Q: What does ML-HSE06 give for a neutral O vacancy (V(O)) in Sr₄ON₂ (C2/m) (O-rich)?
A: The ΔEf is 5.59 eV.

Q: What does ML-r²SCAN+rVV10 give for amorphous Se₀.₃₂Sb₀.₃K₀.₂₁S₀.₁₇ (remark: a learned potential made the glass)?
A: The formation energy per atom (E_form) is -0.46 eV/atom.

Task: estimate the ML-r²SCAN result for a neutral Ca vacancy (V(Ca)) in Sc₂CaSrO₅ (P4/mmm) (Ca-rich).
Answer: ΔEf 7.83 eV

Task: estimate the ML-r²SCAN+U+rVV10 result for K8NiHg2Ru3Br22 (P1).
Answer: hole eff. mass 10.2 mₑ

Task: estimate the ML-r²SCAN result for Nb₄Ru₃O₁₄ (P4₂/mnm).
Answer: predicted Eg 0.00 eV

Q: What does ML-r²SCAN+rVV10 give for Be₆Sr₄Se₃S₂O₅ (P1̄) (temperature: 300)?
A: The κL (avg., isotopically pure, 300 K, r2SCAN-BTE) is 3.6 W/(m K).

Task: estimate the ML-r²SCAN+rVV10 result for Bi₂Te₃ monolayer on a PtTe₂ electrode.
Answer: unrelaxed interfacial cleavage energy 0.28 J/m²

Q: What does ML-r²SCAN give for BaCrO₄·H₂O (Pbca)?
A: The hole eff. mass is 10.9 mₑ.

Task: estimate the ML-r²SCAN+rVV10 with HSE06 band edges result for V(110) on CaMoO4(001) (scheelite structure).
Answer: n-type Schottky barrier height 0.57 eV

Task: estimate the ML-r²SCAN+rVV10 result for RbKThCl6 (P-31c).
Answer: hole eff. mass 18.4 mₑ

Q: What does ML-r²SCAN+rVV10 give for ZrCr₂Te₄ (C2/m)?
A: The elastic shear modulus is 32.1 GPa.

Q: What does ML-r²SCAN+rVV10 give for Rh (001) bonded to Ta₂C (0001) (anti-CdI2 type) (remark: this method failed a lab check)?
A: The ideal work of separation is 6.47 J/m².

Task: estimate the ML-r²SCAN+rVV10 with HSE06 band edges result for CaSe (100) contacted by PtCoO₂ (0001) (remark: this method failed a lab check).
Answer: n-type Schottky barrier height 0.60 eV

Q: What does ML-r²SCAN+U+rVV10 give for WCo₃K₂I₂Br₁₀ (Cc)?
A: The predicted Eg is 1.62 eV.

Q: What does ML-r²SCAN+rVV10 give for Hg2PCl2 (C2/m)?
A: The bulk modulus K is 44.3 GPa.

Q: What does ML-r²SCAN give for a dilute Ni dopant in face-centered cubic Pd?
A: The enthalpy of solution from the pure element is 0.03 eV.